Neither calculated nor measured, every value below is a machine-learned model's estimate of what the named method would find. Some random noise has been added.

[estimated HSE06] The binding energy of the complex (neutral defects, positive means attraction) for the Cr interstitial complexed with the vanadium interstitial in zinc-blende SiGe (ordered arrangement of the alloy atoms) is 1.27 eV.
Evaluating the total binding energy (energy released on assembling the neutral cluster from isolated neutral defects) for the vacancy-dopant cluster BiSiV in diamond-cubic Ge with estimated HSE06 gives 2.0 eV.
What does estimated HSE06 give for the binding energy Eb (neutral defects, positive means attraction) of the Ag–Si complex (AgGe–SiGe) in α-Ge? about 0.05 eV.
Using estimated HSE06, we find that the total binding energy (neutral cluster relative to all its separate neutral parts, positive if bound) for a vacancy decorated with two Se and two Mg on adjacent substitutional sites in Si is 7.6 eV.
The binding energy Eb for neutral defects (energy cost of separating the pair) obtained with estimated HSE06 for Bi on Ge's site next to interstitial Mn in diamond-cubic Ge (Fd-3m) is about 0.3 eV.
For a complex of a Sr-for-Ge substitution and an Y-for-Ge substitution in zinc-blende SiGe (No. 216, ordered alloy structure), the estimated HSE06 binding energy (positive if they attract) (between neutral defects) is 1.1 eV.
With estimated HSE06, the pairing energy (positive means attraction) for neutral defects for a Bi(Ge)-In(Ge) pair in Ge is 1.1 eV.
As for the As_Si–C_i center in zinc-blende Si0.5Ge0.5 (an ordered alloy), the binding energy of the complex (neutral pair from neutral constituents, positive means attraction) with estimated HSE06 comes out at 0.9 eV.
The estimated HSE06 data give the binding energy E_b (neutral pair from neutral constituents, positive if bound) for a gold–niobium defect pair (Au_{Si}–Nb_{Ge}) in zinc-blende SiGe (F-43m, #216, ordered mixed crystal) as 1.6 eV.
Method: estimated HSE06; property: pair binding energy for neutral pair from neutral constituents (> 0 is attractive); structure: a Cd_Si-F_Si pair in Si; value: about 2.5 eV.
For reference, the estimated HSE06 binding energy (positive if they attract) (between neutral defects) for Co on Si's site next to Sb on Si's site in zinc-blende SiGe (F-43m, an ordered alloy) is 1.2 eV.
